ML estimates:

[ML-r²SCAN with HSE06 band edges] In2TiO5 [Pnma], substitutional Ni on the In site (remark: further charges may be stable): donor level (+/0) above Ev = 1.29 eV
[ML-HSE06 with spin–orbit coupling] MgSTe (62.5% Te)/InAs heterostructure, pseudomorphic on InAs(110) (remark: this method failed a lab check): conduction band offset of InAs with respect to MgS0.375Te0.625 = -1.55 eV
[ML-r2SCAN meta-GGA] FeCu [Cmme]: intrinsic resistivity at 300 K = 5.2 uOhm cm
[ML-r2SCAN meta-GGA] Sr2SeO5 [C2/c], (001) surface, from the bulk band edges: ionization energy = 4.86 eV
[ML-r²SCAN+rVV10] Cs2ZrBi2 [Ibam] (remark: without LO-TO splitting): highest Γ-point phonon frequency = 216 cm^-1
[ML-HSE06 hybrid DFT] PuB3O6 [C2/m]: estimated VBM–CBM gap = 3.77 eV
[ML-r2SCAN meta-GGA] Y3ZnCu4Ni3 [Pc]: estimated VBM–CBM gap = 0.00 eV
[ML-r2SCAN meta-GGA] Rh2Zn5 [P63/mmc]: average linear thermal expansion coefficient at 300 K = 14.2 10⁻⁶/K